Estimates for ideal, clean interfaces

According to ML-predicted r2SCAN+rVV10, the Al₂SiO₅(101) (andalusite type)–CuAu(101) interface (remark: this method failed a lab check: a work of adhesion's change between two substrates) has an interfacial cleavage energy of 0.71 J/m^2.

At the ML-predicted r2SCAN+rVV10 level, P4/mbm V3B2(110) on Pnma PrScO3(001) (remark: this method failed a lab check: work of separation) shows a work of separation (WoS) of 2.59 J/m^2.

According to ML-predicted r2SCAN+rVV10, MgPd(100) covered by TiSe(10-10) has a work of separation (WoS) of 1.73 J/m^2.

According to ML-predicted r2SCAN+rVV10, P63/mcm Sc5Ge3(0001) on F-43m AlAs(111)A (remark: this method failed a lab check: work of separation) has a work of separation (WoS) of 2.33 J/m^2.

At the ML-predicted r2SCAN+rVV10 level, LiCl(100) covered by HfSiS(001) (remark: this method failed a lab check: work of separation) shows a work of separation (WoS) of 0.62 J/m^2.

According to ML-predicted r2SCAN+rVV10, Sr₃GeO(010) covered by Y₂C(10-14) (remark: this method failed a lab check: work of separation) has a work of separation (WoS) of 1.26 J/m^2.

According to ML-predicted r2SCAN+rVV10, La₂O₂Se(0001) covered by ScTe(10-10) (remark: this method failed a lab check: work of separation) has a work of separation (WoS) of 0.71 J/m^2.

According to ML-predicted r2SCAN+rVV10, Ir₂Si(001) covered by Sc₃InN(110) has a work of separation (WoS) of 3.7 J/m^2.

At the ML-predicted r2SCAN+rVV10 level, ZrRh₃(100) covered by PtTe(0001) shows a work of separation (WoS) of 2.38 J/m^2.

At the ML-predicted r2SCAN+rVV10 level, Pm-3m TiIr3(100) on I-4 Zr3Te(100) shows a work of separation (WoS) of 4.84 J/m^2.

At the ML-predicted r2SCAN+rVV10 level, TaN(10-11) [P-6m2] covered by PdGa(110) shows a work of separation (WoS) of 3.68 J/m^2.

According to ML-predicted r2SCAN+rVV10, the TiB(210) (FeB type)–V(110) interface (remark: this method has passed no lab check, and failed one on pairs that react) has an interfacial cleavage energy of 4.79 J/m^2.